Machine-learning estimates, not calculations

The Be_Hf-C_O associate in baddeleyite-type HfO2 was studied in surrogate hybrid DFT (HSE06) (remark: shallow levels aren't counted), where its transition level ε(0/2+) measured from the VBM equals 3.51 eV.